Estimates for ideal, clean interfaces

formula  theory  remark  work of separation [J/m²]
La(001)/NbB(111) (CrB type)  surrogate r2SCAN+rVV10  this method has passed no lab check, and failed one on pairs that react  2.9
LaYO₃(001)/AgInS₂(101) stack  surrogate r2SCAN+rVV10  -  1.34
Mo₂C(010)/ZrS₃(001) stack  surrogate r2SCAN+rVV10  this method failed a lab check: work of separation  2.01
NiAl(110)/RuSb₂(110) stack  surrogate r2SCAN+rVV10  this method failed a lab check: work of separation  1.33
Ca(001)/SiO₂(0001) (quartz structure)  surrogate r2SCAN+rVV10  this method failed a lab check: a work of adhesion's change between two substrates  0.3
Pnma TiSi(110) on Fm-3m Rh2P(111)  surrogate r2SCAN+rVV10  -  2.75
NdZn(100)/Nb₅Si₃(100) stack  surrogate r2SCAN+rVV10  -  3.18
Au(111) on LiYF4(112) (scheelite structure)  surrogate r2SCAN+rVV10  this method failed a lab check: a work of adhesion's change between two substrates  0.38
Ag(110)/HfS₂(0001) stack  surrogate r2SCAN+rVV10  this method failed a lab check: work of separation  0.84
Tl(0001)/Na₂O(110) (antifluorite type)  surrogate r2SCAN+rVV10  this method failed a lab check: a work of adhesion's change between two substrates  0.81
AgAlTe₂(101)/Ag₂GeS₃(110) stack  surrogate r2SCAN+rVV10  -  0.61
TiSe₂(0001)/KN₃(001) stack  surrogate r2SCAN+rVV10  this method failed a lab check: work of separation  0.17
P-31m InSiTe3(0001) on P-3m1 MgCl2(0001)  surrogate r2SCAN+rVV10  -  0.17
YB₄(110)/Pt(110) stack  surrogate r2SCAN+rVV10  -  5.15
BaAg₂(112)/NbRuSb(110) stack  surrogate r2SCAN+rVV10  this method failed a lab check: work of separation  1.84
Pb(100)/cubic La(100) stack  surrogate r2SCAN+rVV10  -  1.83